Surrogate-model predictions

ML-predicted r²SCAN+rVV10 gives tetragonal LaOBr(001) on a rhombohedral Ba3As2O8(0001) substrate an interfacial work of separation of 0.2 J m-2.
ML-predicted r²SCAN+rVV10 gives Pm-3m LaZn(110) on Fd-3m HfMo2(110) an interfacial work of separation of 3.3 J m-2.
ML-predicted r²SCAN+rVV10 predicts that cubic Cu3Au(111) on an α-B6O(10-11) substrate (remark: this method failed a lab check: work of separation) has an interfacial work of separation of 2.8 J m-2.
ML-predicted r²SCAN+rVV10 gives fcc Al(111) on an orthorhombic Gd3GaO6(110) substrate (remark: this method failed a lab check: work of separation) an interfacial work of separation of 0.9 J m-2.
ML-predicted r²SCAN+rVV10 predicts that monoclinic TiS3(001) on a zinc-blende AlSb(110) substrate has an interfacial work of separation of 0.4 J m-2.
ML-predicted r²SCAN+rVV10 gives L10 NbIr(110) on a cubic Ge(100) substrate (remark: this method failed a lab check: work of separation) an interfacial work of separation of 4.2 J m-2.
ML-predicted r²SCAN+rVV10 gives I4/mmm Ba2HfS4(001) on P42/mnm SnO2(100) an interfacial work of separation of 0.8 J m-2.
ML-predicted r²SCAN+rVV10 gives hexagonal Ti(10-10) on an orthorhombic PdGe(101) substrate an interfacial work of separation of 3.8 J m-2.
ML-predicted r²SCAN+rVV10 predicts that hexagonal Co(10-11) on a tetragonal PdHg(101) substrate has an interfacial work of separation of 2.7 J m-2.
ML-predicted r²SCAN+rVV10 gives Li(110) in contact with Nb2C(01−11) (anti-CdI2 type) (remark: this method has passed no lab check, and failed one on pairs that react) an interfacial work of separation of 2 J m-2.
ML-predicted r²SCAN+rVV10 gives orthorhombic NiSi(001) on a trigonal Mg3Nb6O11(11-20) substrate (remark: this method failed a lab check: work of separation) an interfacial work of separation of 1.7 J m-2.
ML-predicted r²SCAN+rVV10 predicts that orthorhombic Pd7Se4(110) on a hexagonal GaN(10-10) substrate (remark: this method failed a lab check: work of separation) has an interfacial work of separation of 1.7 J m-2.
ML-predicted r²SCAN+rVV10 predicts that monoclinic Ni3Sn4(100) on a trigonal TiTe2(0001) substrate has an interfacial work of separation of 1.2 J m-2.
ML-predicted r²SCAN+rVV10 predicts that hexagonal MoC(10-10) on a cubic V3Sb(111) substrate has an interfacial work of separation of 4.7 J m-2.
ML-predicted r²SCAN+rVV10 gives hexagonal Ru7B3(0001) on a cubic Yb(111) substrate an interfacial work of separation of 3.7 J m-2.
ML-predicted r²SCAN+rVV10 predicts that cubic YbHg(100) on a tetragonal Ca3BN3(110) substrate (remark: this method failed a lab check: work of separation) has an interfacial work of separation of 1.2 J m-2.